Estimated by a model fitted to DFT

* corundum (Al2O3), Ga_Al-C_i complex: estimated HSE06 (remark: shallow levels aren't counted) +4/+2 level, VBM-referenced 2.09 eV
* SiC (P63mc), Mn migration by the interstitial mechanism, 4H, charge -1: ML-r2SCAN hopping barrier for long-range diffusion 2.27 eV